formula	space group	functional	unscreened plasma frequency [eV]
Ca4 Pd1 Zn3	Pmm2	ML-r²SCAN	4.24
As1 Cu1 Y2	Amm2	ML-r²SCAN	2.96